Estimated by a model fitted to DFT

rhombohedral LiPb(10-11) deposited on tantalum nitride (10-10) (P-6m2) by surrogate r²SCAN+rVV10 => work of separation 1.5 J/m²
tetragonal Ba2ZrS4(001) deposited on cubic silver bromide (100) by surrogate r²SCAN+rVV10 => work of separation 0.7 J/m²
cubic holmium monotelluride (100) deposited on hexagonal nickel antimonide (10-11) by surrogate r²SCAN+rVV10 => work of separation 1.8 J/m²
cubic niobium(110) deposited on cubic PrPt2(100) by surrogate r²SCAN+rVV10 => work of separation 3.8 J/m²
Pm-3m ZrRh3(110) on P21/c Ca3WO6(10-1) by surrogate r²SCAN+rVV10 (remark: this method failed a lab check: work of separation) => work of separation 2.1 J/m²
P213 OsSi(100) on Pna21 BeSiN2(010) by surrogate r²SCAN+rVV10 => work of separation 3.6 J/m²
hexagonal Ru7B3(0001) deposited on rhombohedral Bi2Te2S(0001) by surrogate r²SCAN+rVV10 (remark: this method failed a lab check: work of separation) => work of separation 2 J/m²
tetragonal tin(101) deposited on cubic ScPt3(111) by surrogate r²SCAN+rVV10 => work of separation 2.6 J/m²
Pnma Ni2Si(101) on Fm-3m Th(100) by surrogate r²SCAN+rVV10 => work of separation 3.5 J/m²
tetragonal NbGa3(101) deposited on orthorhombic tungsten diphosphide (010) by surrogate r²SCAN+rVV10 => work of separation 2.8 J/m²
P6222 TaGe2(10-10) on Cc Ga2Se3(010) by surrogate r²SCAN+rVV10 (remark: this method failed a lab check: work of separation) => work of separation 1.5 J/m²
cubic lead sulfide (100) deposited on tetragonal Rb2CaH4(001) by surrogate r²SCAN+rVV10 => work of separation 0.3 J/m²
hexagonal Ti2GaC(0001) deposited on orthorhombic tin monosulfide (100) by surrogate r²SCAN+rVV10 (remark: this method failed a lab check: work of separation) => work of separation 3.3 J/m²
cubic HfW2(111) deposited on trigonal beryllium fluoride (10-10) by surrogate r²SCAN+rVV10 (remark: this method failed a lab check: work of separation) => work of separation 1.3 J/m²
I-42d AgGaSe2(101) on P-3m1 Ba3MgNb2O9(10-12) by surrogate r²SCAN+rVV10 => work of separation 1 J/m²
hexagonal Hf5Al3N(0001) deposited on hexagonal tantalum disilicide (0001) by surrogate r²SCAN+rVV10 => work of separation 3.9 J/m²
Fm-3m Ni(110) on Pnma Ca2Sn(100) by surrogate r²SCAN+rVV10 (remark: this method failed a lab check: work of separation) => work of separation 2.3 J/m²
hexagonal tungsten carbide (11-20) deposited on monoclinic Hf2Te(001) by surrogate r²SCAN+rVV10 => work of separation 2.4 J/m²
cubic barium zirconate (100) deposited on orthorhombic zirconia(100) by surrogate r²SCAN+rVV10 => work of separation 1.6 J/m²
Pm-3m Ni3Si(100) on Pnma Mg2SiO4(010) by surrogate r²SCAN+rVV10 (remark: this method failed a lab check: work of separation) => work of separation 1.5 J/m²
hexagonal Zr2InN(0001) deposited on cubic Co2FeAl(110) by surrogate r²SCAN+rVV10 => work of separation 4.4 J/m²
hexagonal cobalt(10-10) deposited on rhombohedral HgIn(10-14) by surrogate r²SCAN+rVV10 => work of separation 2.3 J/m²
cubic FeNi3(110) deposited on rhombohedral alumina(01-12) by surrogate r²SCAN+rVV10 (remark: this method failed a lab check: work of separation) => work of separation 1.7 J/m²
hexagonal vanadium diboride (10-11) deposited on cubic ThGe(100) by surrogate r²SCAN+rVV10 => work of separation 2.2 J/m²
hexagonal Y5Si3(10-10) deposited on orthorhombic chromium monoboride (111) by surrogate r²SCAN+rVV10 => work of separation 3.4 J/m²
P6422 TaSi2(0001) on Cmcm Sr3Sn2O7(100) by surrogate r²SCAN+rVV10 (remark: this method failed a lab check: work of separation) => work of separation 1.6 J/m²
hexagonal Y5Ge3(10-10) deposited on tetragonal gold(I) iodide (001) by surrogate r²SCAN+rVV10 (remark: this method failed a lab check: work of separation) => work of separation 1.8 J/m²
tetragonal indium(101) deposited on cubic platinum(100) by surrogate r²SCAN+rVV10 => work of separation 3.9 J/m²
orthorhombic scandium digermanide (010) deposited on cubic iron monosilicide (100) by surrogate r²SCAN+rVV10 (remark: this method failed a lab check: work of separation) => work of separation 3.1 J/m²
P63/mmc PtSb(10-10) on Pm-3m LaMg(110) by surrogate r²SCAN+rVV10 => work of separation 2.6 J/m²
P63/mcm Ti5Si3(0001) on P21/m PbTi3O7(001) by surrogate r²SCAN+rVV10 (remark: this method failed a lab check: work of separation) => work of separation 2.6 J/m²
cubic trinickel silicide (110) deposited on cubic MgRh2O4(110) by surrogate r²SCAN+rVV10 (remark: this method failed a lab check: work of separation) => work of separation 3.7 J/m²